compound  functional  remark  result
a-Se$_{78}$As$_{12}$Sb$_{10}$  ML-r2SCAN+rVV10  a learned potential made the glass  mass density 4.54 g/cm3
W$_2$C(111)–Ru(0001) interface  ML-r2SCAN+rVV10  this method failed a lab check  ideal work of separation 4.37 J m-2